Estimates for ideal, clean interfaces

## cubic Cs2GeF6(111) with a L12 VRh3(111) overlayer
ML-predicted r²SCAN+rVV10 results
remark: this method failed a lab check: work of separation
ideal work of separation: 0.4 J/m^2

## cubic Laves phase MgCu2(111) with a rhombohedral Sb(0001) overlayer
ML-predicted r²SCAN+rVV10 results
ideal work of separation: 1.3 J/m^2

## tetragonal HfH2(112) with a delafossite PtCoO2(0001) overlayer
ML-predicted r²SCAN+rVV10 results
ideal work of separation: 4.9 J/m^2

## trigonal CaMg2As2(10-11) with an orthorhombic PtGe2(010) overlayer
ML-predicted r²SCAN+rVV10 results
remark: this method failed a lab check: work of separation
ideal work of separation: 0.9 J/m^2

## MgCu2-type ScNi2(100) with a hexagonal Ti3Se4(10-10) overlayer
ML-predicted r²SCAN+rVV10 results
ideal work of separation: 2.2 J/m^2

## rhombohedral NaYS2(0001) with a hexagonal NiSb(10-10) overlayer
ML-predicted r²SCAN+rVV10 results
remark: this method failed a lab check: work of separation
ideal work of separation: 0.4 J/m^2

## cubic TbHg(100) with a hexagonal Ti(0001) overlayer
ML-predicted r²SCAN+rVV10 results
ideal work of separation: 3.1 J/m^2

## Pnma IrGe(011) on Fm-3m InTe(100)
ML-predicted r²SCAN+rVV10 results
ideal work of separation: 1.2 J/m^2

## cubic CsPbF3(100) with a B1 MgO(100) overlayer
ML-predicted r²SCAN+rVV10 results
ideal work of separation: 0.5 J/m^2

## fcc Cu(110) with an orthorhombic Fe3Al2Si4(001) overlayer
ML-predicted r²SCAN+rVV10 results
ideal work of separation: 3.2 J/m^2

## tetragonal SrMoO4(001) with a hexagonal MgTe(11-20) overlayer
ML-predicted r²SCAN+rVV10 results
ideal work of separation: 0.7 J/m^2

## matlockite-type CaHBr(001) with a kesterite-type Cu2ZnSnS4(100) overlayer
ML-predicted r²SCAN+rVV10 results
ideal work of separation: 0.2 J/m^2

## Fd-3m YIr2(100) on Fm-3m LaS(100)
ML-predicted r²SCAN+rVV10 results
ideal work of separation: 2 J/m^2

## cubic ThN(100) with an orthorhombic VB(010) overlayer
ML-predicted r²SCAN+rVV10 results
ideal work of separation: 2.5 J/m^2

## hexagonal Dy(10-11) with a CsCl-type YbPd(110) overlayer
ML-predicted r²SCAN+rVV10 results
ideal work of separation: 2 J/m^2

## kesterite-type Cu2ZnSnS4(100) with a cubic PtAl(100) overlayer
ML-predicted r²SCAN+rVV10 results
remark: this method failed a lab check: work of separation
ideal work of separation: 1.4 J/m^2

## cubic YPt3(110) with an orthorhombic CaAg(111) overlayer
ML-predicted r²SCAN+rVV10 results
ideal work of separation: 3.3 J/m^2

## cubic NiAl(110) with a cubic ScPt3(111) overlayer
ML-predicted r²SCAN+rVV10 results
ideal work of separation: 3.8 J/m^2

## rhombohedral ZnPdF6(0001) with a hexagonal Re(10-11) overlayer
ML-predicted r²SCAN+rVV10 results
remark: this method failed a lab check: work of separation
ideal work of separation: 4.1 J/m^2

## body-centered cubic W(100) with a hexagonal La(0001) overlayer
ML-predicted r²SCAN+rVV10 results
ideal work of separation: 3.5 J/m^2

## InSe(0001) (P6_3/mmc) with a body-centered cubic V(100) overlayer
ML-predicted r²SCAN+rVV10 results
remark: this method failed a lab check: work of separation
ideal work of separation: 1.9 J/m^2

## hexagonal Hf5Si3(0001) with a hexagonal Hf5Al3N(0001) overlayer
ML-predicted r²SCAN+rVV10 results
ideal work of separation: 4.5 J/m^2

## trigonal SiTe2(01-11) with a tetragonal CrO2(100) overlayer
ML-predicted r²SCAN+rVV10 results
ideal work of separation: 0.7 J/m^2

## hexagonal LaSeF(10-14) with a tetragonal Mo2N(001) overlayer
ML-predicted r²SCAN+rVV10 results
remark: this method failed a lab check: work of separation
ideal work of separation: 1.4 J/m^2

## P63/mmc GaS(0001) on R-3m B6P(0001)
ML-predicted r²SCAN+rVV10 results
ideal work of separation: 1 J/m^2

## I4/mmm Pr2O2Te(101) on P42/mmc PtS(112)
ML-predicted r²SCAN+rVV10 results
ideal work of separation: 1 J/m^2

## cubic TiN(100) with a hexagonal PdTe(10-10) overlayer
ML-predicted r²SCAN+rVV10 results
ideal work of separation: 0.9 J/m^2

## monoclinic TaAs2(10-1) with a hexagonal Pt2B(0001) overlayer
ML-predicted r²SCAN+rVV10 results
ideal work of separation: 2.3 J/m^2

## MgCu2-type HfMo2(110) with a monoclinic Pt5Se4(001) overlayer
ML-predicted r²SCAN+rVV10 results
ideal work of separation: 3.4 J/m^2

## Pm-3m ThTe(100) on P63/mmc V2GaC(0001)
ML-predicted r²SCAN+rVV10 results
ideal work of separation: 3.7 J/m^2

## orthorhombic Nb2C(100) with a hexagonal TaB2(10-12) overlayer
ML-predicted r²SCAN+rVV10 results
ideal work of separation: 3.9 J/m^2

## SiO2(101) (P4_12_12) with a rhombohedral CaCO3(0001) overlayer
ML-predicted r²SCAN+rVV10 results
ideal work of separation: 2.5 J/m^2